Values estimated by a neural network for possibly hypothetical materials

orthorhombic Nb14RhSn (space group Cmmm) by ML-r2SCAN → lowest plasmon 17 eV
tetragonal CaY6Co2 (space group P4/mmm) by ML-r2SCAN → lowest plasmon 12 eV
tetragonal LaRhNbO (space group P4/nmm) by ML-r2SCAN → lowest plasmon 10 eV
monoclinic La9Y3Sn3AsIr16 (space group Cm) by ML-r2SCAN → lowest plasmon 13 eV